Estimates for ideal, clean interfaces

1. Pna21 CdP2(100) on F-43m CuCl(100): surrogate r²SCAN+rVV10 ideal work of separation 0.93 J/m^2
2. Pt3Ge2(001) (Pnma) on a Ti5Si3(0001) (P63/mcm) substrate: surrogate r²SCAN+rVV10 ideal work of separation 3.59 J/m^2
3. TiO2(100) (P42/mnm) on a Cs2HgO2(101) (I4/mmm) substrate: surrogate r²SCAN+rVV10 ideal work of separation 0.3 J/m^2
4. R-3m KErS2(0001) on I4/mmm Ca4As2O(101): surrogate r²SCAN+rVV10 ideal work of separation 0.8 J/m^2
5. ScPtSb(110) (F-43m) on a BeSe(110) (F-43m) substrate: surrogate r²SCAN+rVV10 ideal work of separation 0.7 J/m^2
6. R-3m PdCoO2(01-15) on P4/nmm BaHCl(001): surrogate r²SCAN+rVV10 (remark: this method failed a lab check: work of separation) ideal work of separation 0.7 J/m^2
7. HgIn(01-12) (R-3m) on a Mo3Ge(100) (Pm-3n) substrate: surrogate r²SCAN+rVV10 ideal work of separation 2.46 J/m^2
8. V3B4(001) (Immm) on a Cu15Si4(100) (I-43d) substrate: surrogate r²SCAN+rVV10 ideal work of separation 4.03 J/m^2
9. P63/mmc Nb2GaC(10-10) on R-3m PtCoO2(01-12): surrogate r²SCAN+rVV10 ideal work of separation 2.21 J/m^2
10. Cu3Au(111) (Pm-3m) on a Ru(10-11) (P63/mmc) substrate: surrogate r²SCAN+rVV10 ideal work of separation 3.77 J/m^2
11. MoS2(0001) (R3m) on a Th3N4(0001) (R-3m) substrate: surrogate r²SCAN+rVV10 ideal work of separation 0.56 J/m^2
12. Al(001)/Mo-ended Mo3Si(110) (A15 structure): surrogate r²SCAN+rVV10 (remark: this method has passed no lab check, and failed one on pairs that react) ideal work of separation 4.43 J/m^2
13. Pbam Y4C5(010) on P6222 NbSi2(10-10): surrogate r²SCAN+rVV10 ideal work of separation 3.49 J/m^2
14. MgAu(100) (Pm-3m) on a ScRh3(100) (Pm-3m) substrate: surrogate r²SCAN+rVV10 ideal work of separation 3.41 J/m^2
15. Tl(0001)/Sn-ended SrSnO3(010) (orthorhombic perovskite structure): surrogate r²SCAN+rVV10 (remark: this method failed a lab check: a work of adhesion's change between two substrates) ideal work of separation 0.94 J/m^2
16. P-421c Pd4S(100) on I-42d CuGaS2(101): surrogate r²SCAN+rVV10 (remark: this method failed a lab check: work of separation) ideal work of separation 1.66 J/m^2
17. Pd2B(010) (Pnnm) on a NdS(100) (Fm-3m) substrate: surrogate r²SCAN+rVV10 ideal work of separation 1.74 J/m^2
18. Fm-3m Co2MnSn(100) on Pm-3n V3Sn(110): surrogate r²SCAN+rVV10 ideal work of separation 5.34 J/m^2
19. Ta3N5(001) (Cmcm) on a Cs2PtC2(10-10) (P-3m1) substrate: surrogate r²SCAN+rVV10 ideal work of separation 0.87 J/m^2
20. Ag(111) (Fm-3m) on a MoN(10-11) (P63mc) substrate: surrogate r²SCAN+rVV10 ideal work of separation 2.14 J/m^2
21. V3S(101) (I-42m) on a Cu3Sn(001) (Pmmn) substrate: surrogate r²SCAN+rVV10 ideal work of separation 2.43 J/m^2
22. In(101)/Si-ended CoSi(111) (FeSi structure): surrogate r²SCAN+rVV10 (remark: this method has passed no lab check, and failed one on pairs that react) ideal work of separation 2.21 J/m^2
23. YbIn(111) (Pm-3m) on a Ga4GeO8(20-1) (C2/m) substrate: surrogate r²SCAN+rVV10 (remark: this method failed a lab check: work of separation) ideal work of separation 1.41 J/m^2
24. Fm-3m ThN(110) on P3121 GeO2(10-11): surrogate r²SCAN+rVV10 (remark: this method failed a lab check: work of separation) ideal work of separation 3.43 J/m^2
25. Te2O5(001) (P21) on a NaInSe2(11-20) (R-3m) substrate: surrogate r²SCAN+rVV10 ideal work of separation 0.72 J/m^2
26. CuS2(100) (Pa-3) on a FeAl3Si2(001) (Pbcn) substrate: surrogate r²SCAN+rVV10 ideal work of separation 3.3 J/m^2
27. Ti5Se4(100) (I4/m) on a SrPd5(11-21) (P6/mmm) substrate: surrogate r²SCAN+rVV10 ideal work of separation 1.9 J/m^2
28. RbHgF3(110) (Pm-3m) on a SnO2(110) (P42/mnm) substrate: surrogate r²SCAN+rVV10 ideal work of separation 1.1 J/m^2
29. Pt3Sn(111) on RuO2(110) (rutile structure): surrogate r²SCAN+rVV10 (remark: this method has passed no lab check, and failed one on pairs that react) ideal work of separation 1.64 J/m^2
30. Li(110)/YSi(111) (CrB structure): surrogate r²SCAN+rVV10 (remark: this method has passed no lab check, and failed one on pairs that react) ideal work of separation 1.37 J/m^2
31. Pm-3m TmTl(100) on I4/mcm Cr5B3(112): surrogate r²SCAN+rVV10 ideal work of separation 3.71 J/m^2
32. Ru4Si3(001) (Pnma) on a V(110) (Im-3m) substrate: surrogate r²SCAN+rVV10 ideal work of separation 4.93 J/m^2